# Learned estimates of DFT results

Formula, Symmetry, System, Theory, Remark, Result
Nb3Pd3Ga2, Cmcm, (130) surface, ML-r2SCAN meta-GGA, -, E_vac − EF 4.41 eV
YPt3, Pmmn, -, ML-r2SCAN meta-GGA, -, electrical resistivity at 300 K 26.9 micro-ohm cm
Cd₃Mn₉Na₂Rb₆O₁₆, P2₁, "(001) facet, from the bulk band edges", ML-HSE06 hybrid DFT, -, ionization potential (IP) 2.76 eV
NaCaSiO3(OH), P21, Cu on Ca's site, ML-HSE06 hybrid DFT, further charges may be stable, charge-state transition level (0/−1) referenced to the VBM 3.27 eV
HgCsSb, Cmcm, (112) facet, ML-r²SCAN+rVV10, -, E_surf 0.28 J/m^2
IrGe(001) grown on orthorhombic SrZrO₃(101), -, -, ML-r²SCAN+rVV10, this method failed a lab check, interfacial work of separation 1.45 J/m^2
Hf₂Sc₄C₃S₃, C2/c, -, ML-r²SCAN+rVV10, -, direction-averaged coefficient of linear thermal expansion (CLTE) at 300 K 7.8 ×10⁻⁶ K⁻¹
strontium metasilicate, P-1, "(010) facet, from the bulk band edges", ML-r2SCAN meta-GGA, -, ionization potential (IP) 5.70 eV
HfScCs₂O₃N, P2₁/m, -, ML-r²SCAN+rVV10, -, CBM effective mass 0.66 m_0
GaNb₃Si, Cmmm, (001) facet, ML-RPBE, -, RPBE-calculated oxygen adsorption energy ΔE_O* -2.12 eV
In0.5Ga0.5As0.0625Sb0.9375/CdSe on In0.125Al0.875Sb(001), -, -, ML-HSE06 + spin-orbit coupling, this method failed a lab check, VBO (In₀.₅Ga₀.₅As₀.₀₆₂₅Sb₀.₉₃₇₅ − CdSe) 1.37 eV
Cu₂Pt₆Li, P4₂/mnm, (301) facet, ML-RPBE, -, RPBE Ead(OOH) 3.44 eV
(SiO₂)₀.₉₃₆(Nb₂O₅)₀.₀₆₄ glass, -, -, ML-r2SCAN meta-GGA, a learned potential made the glass, static relative permittivity 4.51
Lu contact on 4H-SiC(000-1), -, -, ML-r²SCAN with HSE06 band edges, this method failed a lab check, Schottky barrier height for electrons 1.89 eV
GaCuPdMn, F-43m, -, ML-r2SCAN meta-GGA, -, Drude plasma energy ħΩ_p 7.24 eV
AlHgO₂, C2/m, -, ML-HSE06 hybrid DFT, -, estimated band gap 1.32 eV
Ga₂ZnAgSr, I-4m2, -, ML-r2SCAN meta-GGA, -, estimated band gap 0.00 eV
InAs0.875P0.125/Al0.5Ga0.5As on GaP(110), -, -, ML-HSE06 + spin-orbit coupling, this method failed a lab check, VBO (InAs₀.₈₇₅P₀.₁₂₅ − Al₀.₅Ga₀.₅As) 0.63 eV
BiAgK₂Cl₆, Fm-3m, "(100) facet, from the bulk band edges", ML-HSE06 hybrid DFT, -, ionization potential (IP) 5.50 eV
BiAu₂Pd₅, I4/mmm, (001) facet, ML-r2SCAN meta-GGA, -, E_vac − EF 4.78 eV
V3Ga9O26, Pmmm, -, ML-r2SCAN meta-GGA, -, compression modulus 177 GPa
Ti₂LaBa, R-3m, -, ML-r2SCAN meta-GGA, -, Drude plasma energy ħΩ_p 2.52 eV
NpTiNiTePb₂O₁₁, R3, -, ML-HSE06 hybrid DFT, -, estimated band gap 3.09 eV
Rb2TiAl2P4, P42/mcm, "neutral Ti vacancy, Ti-rich", ML-r²SCAN+rVV10, -, formation energy 5.20 eV